ML-r2SCAN meta-GGA predicts that the (310) facet of HgMg4S5 (space group I4/m) has a DFT-r2SCAN OH adsorption energy of 0.95 eV.
ML-r2SCAN meta-GGA gives the (0001) surface of Nb2PtSe6 (space group P-3m1) a DFT-r2SCAN COOH adsorption energy of 0.11 eV.
ML-RPBE gives the (010) facet of GaIr2Th (space group Cmcm) a ΔE_C (RPBE) of 2.63 eV.
an ML model of the study of adsorption in HSE06 (starting from r2SCAN's structures) predicts that the (110) surface of CuIn (space group Pm-3m) has an adsorption energy E_ads of H at the HSE06 level of 0.11 eV.
ML-RPBE predicts that the (0001) facet of Ti7KSe8S (space group P3) has a ΔE_H (RPBE) of 0.16 eV.
ML-RPBE predicts that the (001) surface of Ta6CuC4 (space group Cmcm) has an adsorption energy of OH calculated with the RPBE functional of -1.75 eV.
ML-RPBE predicts that the (101) facet of Rh2Co (space group Pnnm) has an adsorption energy of CO calculated with the RPBE functional of -1.74 eV.
an ML model of the study of adsorption in HSE06 (starting from r2SCAN's structures) gives the (001) facet of ZrCuAsTe (space group C2/m) an energy of adsorption of H2O from the Heyd–Scuseria–Ernzerhof (HSE06) functional of -0.46 eV.
ML-RPBE predicts that the (11-2) surface of UZnGaPt7 (space group C2/m) has a ΔE_H (RPBE) of -0.33 eV.
an ML model of the study of adsorption in HSE06 (starting from r2SCAN's structures) gives the (001) facet of SnNbIr14 (space group Cmmm) an adsorption energy E_ads of N at the HSE06 level of -0.03 eV.
ML-BEEF-vdW, on RPBE's structures gives the (100) facet of HgP2 (space group Pna21) a CO adsorption energy (BEEF-vdW) of -0.16 eV.
ML-BEEF-vdW, on RPBE's structures gives the (01-18) facet of Pt6Sn2Al3Sc3 (space group R-3m) an E_ads(H) from BEEF-vdW of -0.43 eV.
ML-RPBE gives the (10-14) facet of MnNi2S3 (space group R-3c) a ΔE_H (RPBE) of 0.17 eV.
an ML model of the study of adsorption in HSE06+D4 (starting from r2SCAN's structures) predicts that the (100) facet of CrSrN2 (space group Cmce) has an energy change on hydrogen adsorption using the HSE06 hybrid functional with Grimme's D4 dispersion of -0.56 eV.
an ML model of the study of adsorption in HSE06 (starting from r2SCAN's structures) gives the (100) surface of KNaFe2V4O14 (space group P21) an energy of adsorption of OH from the Heyd–Scuseria–Ernzerhof (HSE06) functional of 1.93 eV.
ML-RPBE predicts that the (010) facet of Zr2Ti3N (space group Immm) has a ΔE_O (RPBE) of -3.27 eV.